These calculated values have been blurred a little, so none is exact

Task: estimate the approximate HSE06 hybrid DFT result for a F–Al defect pair (F(i)–Al(Si)) in alpha-quartz silica (remark: Al_Si–F_i can rearrange into a lower defect; F_i can rearrange into a lower defect).
Answer: binding energy Eb for EF at the CBM (isolated defects minus complex) -1.42 eV

Q: What does approximate HSE06 hybrid DFT give for B on Si's site next to Cl on C's site in 4H-SiC (P63mc)?
A: The ε(0/-) − Ev is 3.21 eV.

Task: estimate the approximate HSE06 hybrid DFT result for a C–B defect pair (CGa–BGa) in gallium nitride.
Answer: ε(2+/+) − Ev 0.43 eV

Task: estimate the approximate HSE06 hybrid DFT result for a Hf–Ga defect pair (HfAl–GaAl) in θ-alumina (C2/m).
Answer: binding energy Eb for neutral pair from neutral constituents (isolated defects minus complex) 0.18 eV

Q: What does approximate HSE06 hybrid DFT give for a N–Al defect pair (NO–AlGe) in hexagonal germanium dioxide?
A: The binding energy Eb for Al(Ge)′ + N(O)′ ⇌ (Al(Ge)-N(O))′′ (isolated defects minus complex) is -1.24 eV.

Q: What does approximate HSE06 hybrid DFT give for a Ta–Sr defect pair (TaHf–SrHf) in hafnium oxide (Pca21) (remark: the host may rearrange around Sr_Hf–Ta_Hf(+2); the host may rearrange around Sr_Hf(+1))?
A: The binding energy Eb for Sr(Hf)^{•} + Ta(Hf)^{•} ⇌ (Sr(Hf)-Ta(Hf))^{••} (isolated defects minus complex) is 0.19 eV.

Task: estimate the approximate HSE06 hybrid DFT result for an O–Al defect pair (O(i)–Al(Zn)) in IGZO (P2/m) (ordered alloy).
Answer: binding energy Eb for Al(Zn)^{•} + O(i)^{×} ⇌ (Al(Zn)-O(i))^{•} (isolated defects minus complex) -0.24 eV

Task: estimate the approximate HSE06 hybrid DFT result for a Ge–B defect pair (GeSi–BSi) in silicon.
Answer: binding energy Eb for neutral pair from neutral constituents (isolated defects minus complex) -0.14 eV

Task: estimate the approximate HSE06 hybrid DFT result for a Ta–Al defect pair (TaHf–AlHf) in ordered Hf0.5Zr0.5O2 (Pc) (ordered alloy).
Answer: ε(-/2-) − Ev 5.13 eV